Estimates for ideal, clean interfaces

formula	method	remark	ideal work of separation (W<sub>sep</sub>) [J/m²]
P-3m1 TiTe2(0001) on Cmcm SrSn(001)	ML-estimated r²SCAN+rVV10	-	0.65
VP(10-10)/rhombohedral Ga<sub>2</sub>O<sub>3</sub>(10-11) interface	ML-estimated r²SCAN+rVV10	this method failed a lab check: work of separation	1.51
IrF<sub>3</sub>(10-14)/ScAlO<sub>3</sub>(100) interface	ML-estimated r²SCAN+rVV10	-	2.97
Pbcn Mo2C(101) on Imm2 Cu2GeTe3(010)	ML-estimated r²SCAN+rVV10	-	2.56